Predictions of a model fitted to DFT:

sodium cobalt oxide (NaCoO₂) (P6₃mc), T = 300 K by ML-r²SCAN+U+rVV10 -> phonon frequency below which 90% of the heat is carried 312 cm⁻¹
CaH₂₄C₂₀Cl₄O₆ (I4₁/amd) by ML-r²SCAN+rVV10 -> vibrational free energy at 200 K 189.6 meV atom⁻¹
CaHfMn₃Sn₂O₁₃ (P2₁/c) by ML-r²SCAN+rVV10 -> energy change from FM to the most stable non-FM ordering -7 meV per magnetic atom
Po6AuO (P-1) by ML-r²SCAN -> ε2^inter(2 eV) 22.3
ZnInCr₄S₈ (P6̄2m) by ML-r²SCAN -> vibrational free energy at 100 K 41.1 meV atom⁻¹
Sr6Pa2ON (R3m) by ML-r²SCAN+rVV10 -> modulus of hydrostatic compression 35 GPa
Fe2C3 (C2/m) by ML-r²SCAN -> net spin moment 0.000 μB per atom
IrRh₂Ga₈ (C2/m) by ML-r²SCAN -> g(EF) 0.284 per eV per atom